Surrogate-model predictions

Formula	Symmetry	Case	Functional	Result
GaN	P63mc	As on Ga moving with a neighbouring V_Ga with charge -1, wurtzite	ML-predicted r2SCAN	migration energy 2.88 eV
hcp Co	-	As_Co with a neighbouring V_Co	ML-r2SCAN	energy barrier for diffusion (excluding formation) 0.8 eV
HfO2	-	Ru_int with charge +1, monoclinic	ML-r2SCAN	kinetic barrier to long-range diffusion 3.11 eV
SiC	F-43m	Ti interstitial with charge +1, 3C	estimated r2SCAN	migration barrier 2.35 eV
zinc-blende GaSb	-	Be_int in the +2 charge state	estimated HSE06	migration barrier 0.5 eV
In2O3	Ia-3	Mn interstitial with charge +4, bixbyite	ML-predicted r2SCAN	hopping barrier for long-range diffusion 1.32 eV
Sc2O3	-	+4 state of the Hf interstitial, bixbyite	ML-r2SCAN	hopping barrier for long-range diffusion 2.37 eV
BAs	F-43m	Ge hopping via vacancies, zinc-blende, on B's site, paired with a vacancy of B, charge 0	ML-predicted r2SCAN	migration barrier 3.82 eV
Si	Fd-3m	0 state of Cr on interstitial sites, diamond-cubic	ML-r2SCAN	hopping barrier for long-range diffusion 0.85 eV
bulk 2H-MoS2	-	0 state of Ta atom at an interstitial site	ML-estimated HSE06	migration enthalpy 1.61 eV
TaC	-	Sc_Ta–V_Ta pair, rock-salt	ML-estimated r2SCAN	migration energy 4.83 eV
Ge	Fd-3m	vanadium migration by the interstitial mechanism, diamond-cubic, charge 0	surrogate r2SCAN	migration barrier 0.9 eV